Machine-learning estimates, not calculations

I4/mmm TiH2(101) on Fm-3m HoAs(100) by surrogate r²SCAN+rVV10 -> work of separation 1.21 J/m²
orthorhombic GdScO3(100) on a rhombohedral AgScO2(0001) substrate by surrogate r²SCAN+rVV10 -> work of separation 0.99 J/m²
cubic Ca3SnO(110) on a monoclinic MgWO4(010) substrate by surrogate r²SCAN+rVV10 -> work of separation 0.81 J/m²
In(101) on top of FeSi-structured RhSi(001) by surrogate r²SCAN+rVV10 (remark: this method has passed no lab check, and failed one on pairs that react) -> work of separation 1.73 J/m²
rock-salt ThGe(100) on a cubic PbSe(110) substrate by surrogate r²SCAN+rVV10 (remark: this method failed a lab check: work of separation) -> work of separation 1.1 J/m²
Pm-3m ZrRh3(111) on P63/mmc Hf(10-11) by surrogate r²SCAN+rVV10 -> work of separation 4.91 J/m²
cubic TaN(100) on an orthorhombic ZrSi(111) substrate by surrogate r²SCAN+rVV10 -> work of separation 2.59 J/m²
hexagonal MoP(0001) on an α-Ga(001) substrate by surrogate r²SCAN+rVV10 -> work of separation 4.01 J/m²
cubic ZrMo2(100) on an α-CaF2(110) substrate by surrogate r²SCAN+rVV10 (remark: this method failed a lab check: work of separation) -> work of separation 1.08 J/m²
P-6m2 ZrTe(10-10) on Immm Rb2PtS2(011) by surrogate r²SCAN+rVV10 (remark: this method failed a lab check: work of separation) -> work of separation 0.36 J/m²
hexagonal MnAs(10-10) on a tetragonal MoSi2(110) substrate by surrogate r²SCAN+rVV10 -> work of separation 1.95 J/m²
orthorhombic VB(010) on a cubic ZrN(100) substrate by surrogate r²SCAN+rVV10 -> work of separation 2.81 J/m²
Fm-3m NiSi2(111) on Pm-3m HfRu(100) by surrogate r²SCAN+rVV10 -> work of separation 4.63 J/m²
Sc(0001) on top of rutile-structured SnO2(100) by surrogate r²SCAN+rVV10 (remark: this method failed a lab check: a work of adhesion's change between two substrates) -> work of separation 6.07 J/m²
cubic Nb3Sn(110) on a chalcopyrite-type ZnSnSb2(110) substrate by surrogate r²SCAN+rVV10 (remark: this method failed a lab check: work of separation) -> work of separation 3.06 J/m²
Pnnm PtGe2(010) on Pm-3m NbO(100) by surrogate r²SCAN+rVV10 -> work of separation 2.82 J/m²
Ta(110) on B-ended Mo2B(001) (CuAl2 structure) by surrogate r²SCAN+rVV10 (remark: this method has passed no lab check, and failed one on pairs that react) -> work of separation 5.58 J/m²
Pm-3n Mo3Ge(110) on P42/nmc HfO2(100) by surrogate r²SCAN+rVV10 (remark: this method failed a lab check: work of separation) -> work of separation 2.17 J/m²
orthorhombic IrSi(011) on an orthorhombic Cu2GeTe3(121) substrate by surrogate r²SCAN+rVV10 -> work of separation 1.32 J/m²
Fm-3m YH2(111) on Cmcm V2B3(010) by surrogate r²SCAN+rVV10 -> work of separation 2.73 J/m²
tetragonal CuAu(101) on a rhombohedral NaHoS2(10-14) substrate by surrogate r²SCAN+rVV10 (remark: this method failed a lab check: work of separation) -> work of separation 0.99 J/m²
R-3 ZnSnF6(01-12) on Pbcn Rh2O3(100) by surrogate r²SCAN+rVV10 -> work of separation 0.92 J/m²
monoclinic Pt3Si(110) on an orthorhombic MgTi2O5(110) substrate by surrogate r²SCAN+rVV10 (remark: this method failed a lab check: work of separation) -> work of separation 1.18 J/m²
P63mc AlN(10-10) on Pnma YAlO3(110) by surrogate r²SCAN+rVV10 -> work of separation 2.6 J/m²
cubic YB6(110) on a rhombohedral SrCN2(01-12) substrate by surrogate r²SCAN+rVV10 (remark: this method failed a lab check: work of separation) -> work of separation 1.79 J/m²
Fm-3m Rb2S(111) on I4/mmm Sr2ZnN2(001) by surrogate r²SCAN+rVV10 -> work of separation 0.25 J/m²
CaCu5-type YCo5(11-21) on a hexagonal Ru(10-10) substrate by surrogate r²SCAN+rVV10 -> work of separation 4.39 J/m²
P-3m1 Sc2C(0001) on R-3 ZnTiO3(10-14) by surrogate r²SCAN+rVV10 (remark: this method failed a lab check: work of separation) -> work of separation 2.96 J/m²
cubic CoSi(100) on a cubic Nb3Al2C(100) substrate by surrogate r²SCAN+rVV10 -> work of separation 3.53 J/m²
F-43m GaN(100) on Fm-3m NaCl(100) by surrogate r²SCAN+rVV10 -> work of separation 0.52 J/m²
3C-Ag(110) on a cubic RuSi(110) substrate by surrogate r²SCAN+rVV10 (remark: this method failed a lab check: work of separation) -> work of separation 2.21 J/m²
CrSi2-type TaGe2(10-10) on a trigonal SiO2(01-11) substrate by surrogate r²SCAN+rVV10 (remark: this method failed a lab check: work of separation) -> work of separation 2.22 J/m²